Estimates, from a fitted model

For each compound: ML-estimated heat conductivity [W/(m K)]; ML-estimated bulk modulus [GPa]; ML-estimated energy of formation [eV atom⁻¹]
Tl0.5K1.5S (P-3m1, No. 164) = 1.19 19.1 -1.06
As0.9P0.1F5 = 1.57 9.0 -2.23
Y0.74Ga1.26O3 = 8.5 177 -2.93
LaMg2Bi2 = 4.04 40.9 -0.67
P2Se7 = 1.75 12.7 -0.07
Cu0.01Bi2Te2.68Se0.32 = 0.99 36.5 -0.18
NaGdMg2NiO5 = 3.66 137 -2.69
ZnGeAs1.85Pb0.15 = 4.23 69 -0.20